Machine-learning estimates, not calculations

Tc(0001) [P63/mmc]/ThN(100) [Fm-3m] was studied in surrogate r²SCAN+rVV10, where its work of separation per unit area equals 2.86 J m-2.

Within surrogate r²SCAN+rVV10, Zr5Al3C(10-10) [P63/mcm]/Hf(10-11) [P63/mmc] is found to have a work of separation per unit area of 3.38 J m-2.

NbAu2(11-20) [P6/mmm]/BaCl2(001) [Pnma] was studied in surrogate r²SCAN+rVV10 (remark: this method failed a lab check: work of separation), where its work of separation per unit area equals 0.83 J m-2.

Within surrogate r²SCAN+rVV10, Zr2Se(010) [Pnnm]/BiI3(0001) [R-3] (remark: this method failed a lab check: work of separation) is found to have a work of separation per unit area of 1.33 J m-2.

Within surrogate r²SCAN+rVV10, P63/mmc Er(0001) on I41/amd YPO4(100) (remark: this method failed a lab check: work of separation) is found to have a work of separation per unit area of 1.59 J m-2.

Within surrogate r²SCAN+rVV10, Mg2Sn(110) [Fm-3m]/CaWO4(101) [I41/a] is found to have a work of separation per unit area of 0.78 J m-2.

Cu2SiS3(010) [Cc]/FeSi(110) [P213] was studied in surrogate r²SCAN+rVV10, where its work of separation per unit area equals 1.48 J m-2.

Au(001) bonded to Al2O3(0001) (corundum type) was studied in surrogate r²SCAN+rVV10 (remark: this method failed a lab check: a work of adhesion's change between two substrates), where its interface separation energy equals 0.98 J m-2.